Properties predicted by machine learning for known or invented materials (not simulated directly).

Task: estimate the ML-r2SCAN+U result for Ca2VO3 in P-3m1, #164.
Answer: modulus of rigidity 95 GPa